{"formula": "Br₄Rh₇Al₆", "sg": "Im3̄m, no. 229", "xc": "ML-DFT-r2SCAN", "universal anisotropy index": 1.24}
{"formula": "V4TeRh4Au3", "sg": "P3m1", "xc": "ML-DFT-r2SCAN", "universal anisotropy index": 1.52}
{"formula": "PtLa₂P", "sg": "P2₁/m, no. 11", "xc": "ML-DFT-r2SCAN", "universal anisotropy index": 0.41}
{"formula": "Ca3PrMn20Ge20", "sg": "Cm", "xc": "ML-DFT-r2SCAN", "universal anisotropy index": 0.157}
{"formula": "CuPt₆Ga₅", "sg": "Immm, no. 71", "xc": "ML-DFT-r2SCAN", "universal anisotropy index": 0.52}
{"formula": "NiAgCa₂N₂", "sg": "Pmmm, no. 47", "xc": "ML-DFT-r2SCAN", "universal anisotropy index": 2.62}
{"formula": "GaMn₂La", "sg": "P6₃/mmc, no. 194", "xc": "ML-DFT-r2SCAN", "universal anisotropy index": 0.257}
{"formula": "CuZnScHo₃Te₃", "sg": "R3̄m, no. 166", "xc": "ML-DFT-r2SCAN", "universal anisotropy index": 0.67}
{"formula": "Cd₇ZnTe₄Se₄", "sg": "Cc, no. 9", "xc": "ML-r2SCAN+rVV10", "universal anisotropy index": 0.96}
{"formula": "Ag₁₃Te", "sg": "P3, no. 143", "xc": "ML-DFT-r2SCAN", "universal anisotropy index": 0.40}
{"formula": "LiRbBr₂", "sg": "P4/nmm, no. 129", "xc": "ML-r2SCAN+rVV10", "universal anisotropy index": 1.05}
{"formula": "Mn₂AgNi", "sg": "Imm2, no. 44", "xc": "ML-DFT-r2SCAN", "universal anisotropy index": 1.71}
{"formula": "Na₂SnO₆H₆", "sg": "P2₁/c, no. 14", "xc": "ML-DFT-r2SCAN", "universal anisotropy index": 0.48}
{"formula": "AlTa₄ZrHf₃Te₁₂", "sg": "P2₁/m, no. 11", "xc": "ML-DFT-r2SCAN", "universal anisotropy index": 0.55}
{"formula": "CeLaRb₆P₄Se₁₆", "sg": "P2₁/c, no. 14", "xc": "ML-r2SCAN+rVV10", "universal anisotropy index": 0.62}
{"formula": "CaTl₂F₈", "sg": "C2/m, no. 12", "xc": "ML-DFT-r2SCAN", "universal anisotropy index": 4.1}
{"formula": "AuAl₂TiBa₁₂S₈", "sg": "Ibam, no. 72", "xc": "ML-r2SCAN+rVV10", "universal anisotropy index": 0.46}
{"formula": "Si₃As₂S₃", "sg": "P3̄m1, no. 164", "xc": "ML-r2SCAN+rVV10", "universal anisotropy index": 8.2}
{"formula": "Pt₁₀Ni₉Al₆Zr₅", "sg": "I4̄m2, no. 119", "xc": "ML-DFT-r2SCAN", "universal anisotropy index": 0.205}
{"formula": "TlZrPt₅", "sg": "P4/mmm, no. 123", "xc": "ML-DFT-r2SCAN", "universal anisotropy index": 0.54}
{"formula": "PtPu", "sg": "Pm3̄m, no. 221", "xc": "ML-DFT-r2SCAN", "universal anisotropy index": 0.79}
{"formula": "Co₂Zr₂Ge₂C", "sg": "C2/m, no. 12", "xc": "ML-DFT-r2SCAN", "universal anisotropy index": 0.38}
{"formula": "K₄Mn₂Te₄RhS₄", "sg": "P1, no. 1", "xc": "ML-r2SCAN+rVV10", "universal anisotropy index": 1.30}
{"formula": "BaMgS2", "sg": "Pmn21", "xc": "ML-DFT-r2SCAN", "universal anisotropy index": 0.46}
{"formula": "ScMnCa₂N₄", "sg": "Pmn2₁, no. 31", "xc": "ML-DFT-r2SCAN", "universal anisotropy index": 2.82}
{"formula": "Ag₆Ga₃InCa₂", "sg": "P3, no. 143", "xc": "ML-DFT-r2SCAN", "universal anisotropy index": 0.63}
{"formula": "Rh₂NbTa₅", "sg": "R3̄m, no. 166", "xc": "ML-DFT-r2SCAN", "universal anisotropy index": 0.273}
{"formula": "LaGa4", "sg": "Imma", "xc": "ML-DFT-r2SCAN", "universal anisotropy index": 0.37}
{"formula": "Sr2InSi", "sg": "Amm2", "xc": "ML-DFT-r2SCAN", "universal anisotropy index": 0.222}
{"formula": "Au₄Pt₅In₂", "sg": "Immm, no. 71", "xc": "ML-DFT-r2SCAN", "universal anisotropy index": 0.82}
{"formula": "Ag₂PtSc₃", "sg": "P4/mmm, no. 123", "xc": "ML-DFT-r2SCAN", "universal anisotropy index": 0.52}
{"formula": "TcV₃SrNa₃N₉", "sg": "Pmc2₁, no. 26", "xc": "ML-DFT-r2SCAN", "universal anisotropy index": 1.80}